Machine-learning estimates for known or invented materials (not simulated directly):

We ran ML-r²SCAN on Al1 Ni7 Sb2 Y2 [I4/mmm] and found that its root-mean-square Fermi velocity is 4.05 ×10⁵ m/s. We ran ML-r²SCAN on Fe3 Pt28 Sc6 Zr5 [Pm] and found that its root-mean-square Fermi velocity is 3.31 ×10⁵ m/s. When Al1 Ba1 Hg11 [C2/m] is calculated with ML-r²SCAN, the root-mean-square Fermi velocity is 7.45 ×10⁵ m/s. When Ag5 Ta6 [C2/m] is calculated with ML-r²SCAN, the root-mean-square Fermi velocity is 4.27 ×10⁵ m/s. When Cu7Zn2Si2 [Cm] is calculated with ML-r²SCAN, the root-mean-square Fermi velocity is 8.3 ×10⁵ m/s. When Pd5 Pt3 [Cmmm] is calculated with ML-r²SCAN, the root-mean-square Fermi velocity is 4.18 ×10⁵ m/s. We ran ML-r²SCAN on Ag3 Ge1 Zr3 [Imm2] and found that its root-mean-square Fermi velocity is 2.92 ×10⁵ m/s. We ran ML-r²SCAN on K3LiZn2F9 [P-3m1] and found that its root-mean-square Fermi velocity is 1.43 ×10⁵ m/s. When DyIr3P2 [P6/mmm] is calculated with ML-r²SCAN, the root-mean-square Fermi velocity is 6.17 ×10⁵ m/s. We ran ML-r²SCAN on Ca2 Mg1 Rh2 [Immm] and found that its root-mean-square Fermi velocity is 5.82 ×10⁵ m/s. When Ge3 La1 Ni1 [Cmmm] is calculated with ML-r²SCAN, the root-mean-square Fermi velocity is 6.04 ×10⁵ m/s. We ran ML-r²SCAN on Sr2Sc5Si3Ni8As [P4/mmm] and found that its root-mean-square Fermi velocity is 3.50 ×10⁵ m/s. We ran ML-r²SCAN+rVV10 on Ga1 Se6 Sn4 [Cc] and found that its root-mean-square Fermi velocity is 2.82 ×10⁵ m/s. When Co1 Fe1 Ge2 Hf2 Ir2 [P-4m2] is calculated with ML-r²SCAN, the root-mean-square Fermi velocity is 3.75 ×10⁵ m/s. We ran ML-r²SCAN on Ni1 Te5 Y6 [C2/m] and found that its root-mean-square Fermi velocity is 2.60 ×10⁵ m/s. We ran ML-r²SCAN on Cd9 Nb3 O16 Pd4 Pt12 [R-3m] and found that its root-mean-square Fermi velocity is 4.36 ×10⁵ m/s.